Predictions of a model fitted to DFT for materials that may not exist:

At the ML-r2SCAN level, Sn14PtCu (space group Amm2) shows a plasma frequency of 4.92 eV.
At the ML-r²SCAN+U+rVV10 and HSE06 level, CuSn2Te3Cl15 (space group C2) shows an εs of 8.5.
According to ML-r²SCAN+rVV10 with HSE06 band edges, substitutional fluorine on the sulfur site (F(S)) in HgS (space group P3₂21) (in the growth that favours it most) (remark: further charges may be stable) has a defect formation energy with EF halfway between the VBM and CBM of 0.85 eV.
At the ML-r²SCAN+rVV10 level, Zn₃MgSeO₃ (space group Pmn2₁) shows a shear modulus G of 36.3 GPa.
At the ML-r²SCAN+rVV10 level, amorphous Si68La22Ni10 oxynitride with 24% N (remark: a learned potential made the glass) shows a Young's modulus of 96 GPa.
At the ML-r2SCAN level, Ga-doped Cu at 850 K shows a GB segregation free energy of -0.22 eV.
According to ML-r²SCAN+rVV10, a neutral Se vacancy in GeAs4Se8 (space group F-43m) (Se-rich) has an E_f of 0.92 eV.
At the ML-r2SCAN level, Pd₅MoSn₃Li₂ (space group P3₁21) shows a K0 of 121 GPa.